Values estimated by a neural network (not calculations):

Q: What does ML-r2SCAN+rVV10 and HSE06 give for CsGdS2 (space group R-3m)?
A: The electronic polarizability α_e is 15 Å³ per formula unit.